Estimates, from a fitted model

Columns: ML-estimated band gap [eV]; ML-estimated hardness [GPa]
Tl2TiAs2S6, 1.33 0.63
Tm3SmS6, 2.20 3.51
Na4Sb5MoIO12, 2.74 1.84
Li6K3Sb3P8S26, 2.50 1.29
In0.6Al1.4ZnS4 (Fd-3m, #227), 2.99 4.45
Sc0.7Co0.3VSe2O8 (Aem2, #39), 2.42 4.60
LiSi3Ag24HS19, 1.81 1.03
LaNa2CsO3, 4.15 2.77
K0.75Tl0.25GeNO, 3.13 5.1
AlRbS2, 4.57 1.31
CuTiO6H6 (Pnnn, #48), 3.13 3.11
Al0.85Ga0.15As0.8Sb0.2, 1.75 5.3
As1.5P0.5O5 (C2/c, #15), 4.49 7.3
Si2Os, 0.94 13.6
Cs2TbO3, 3.72 2.64
Rb3Zn(BO2)5, 4.66 4.48